junction between β-AlIn$_x$Ga$_{1-x}$O$_3$ (x = 0.25) and β-(In$_x$Ga$_{1-x}$)$_2$O$_3$ (x = 0.125) on β-Al$_{0.75}$Ga$_{1.25}$O$_3$(001) | an ML model of a dielectric-dependent hybrid with spin–orbit coupling (remark: this method failed a lab check) | conduction band offset of the second layer with respect to the first layer -0.73 eV
amorphous 61HfO$_2$–23SiO$_2$–16ZrO$_2$ (mol%) | ML-r²SCAN+rVV10 (remark: a learned potential made the glass) | mass density ρ$_m$ 7.16 g cm⁻³
Fm-3m Rh(100) on Fm-3m PbF2(111) | ML-r²SCAN+rVV10 with HSE06 band edges (remark: this method failed a lab check) | E$_c$ − E$_F$ at the interface 2.53 eV
Mg$_6$As$_3$P [#149] | ML-HSE06 | optical permittivity ε$_{opt}$ 8.2